## NaxAg1−xNbO3 (x = 0.5)–KNbO3 heterointerface (substrate: Ba0.5Pb0.5Hf0.25Sn0.75O3(001))
an ML model of a dielectric-dependent hybrid with spin–orbit coupling results
remark: this method failed a lab check
electron barrier from Na0.5Ag0.5NbO3 into KNbO3: -0.1 eV

## KNbO3/K0.5Na0.5Ta0.75Nb0.25O3 on SrSnO3(001)
an ML model of a dielectric-dependent hybrid with spin–orbit coupling results
remark: this method failed a lab check
electron barrier from KNbO3 into K0.5Na0.5Ta0.75Nb0.25O3: 0.5 eV

## LaAlxSc1−xO3 (x = 0.75)–AgNbO3 heterointerface (substrate: K0.5Ag0.5TaO3(001))
an ML model of a dielectric-dependent hybrid with spin–orbit coupling results
remark: this method failed a lab check
electron barrier from LaAl0.75Sc0.25O3 into AgNbO3: -3.0 eV

## β-(InxGa1−x)2O3 (x = 0.25)–β-(AlxGa1−x)2O3 (x = 0.25) heterointerface (substrate: β-Al0.5In0.25Ga1.25O3(010))
an ML model of a dielectric-dependent hybrid with spin–orbit coupling results
remark: this method failed a lab check
electron barrier from β-In0.5Ga1.5O3 into β-Al0.5Ga1.5O3: 0.9 eV

## β-(InxGa1−x)2O3 (x = 0.125)–β-(AlxIn1−x)2O3 (x = 0.75) heterointerface (substrate: β-Ga2O3(001))
an ML model of a dielectric-dependent hybrid with spin–orbit coupling results
remark: this method failed a lab check
electron barrier from β-In0.25Ga1.75O3 into β-Al1.5In0.5O3: 1.0 eV

## NaSbO3/PbZrO3 on NdScO3(001)
an ML model of a dielectric-dependent hybrid with spin–orbit coupling results
remark: this method failed a lab check
electron barrier from NaSbO3 into PbZrO3: 1.9 eV

## LaAlxLu1−xO3 (x = 0.75)–NaTaO3 heterointerface (substrate: SrTiO3(001))
an ML model of a dielectric-dependent hybrid with spin–orbit coupling results
remark: this method failed a lab check
electron barrier from LaAl0.75Lu0.25O3 into NaTaO3: -2.1 eV

## β-AlGaO3–β-(AlxGa1−x)2O3 (x = 0.375) heterointerface (substrate: β-AlIn0.25Ga0.75O3(001))
an ML model of a dielectric-dependent hybrid with spin–orbit coupling results
remark: this method failed a lab check
electron barrier from β-AlGaO3 into β-Al0.75Ga1.25O3: -0.3 eV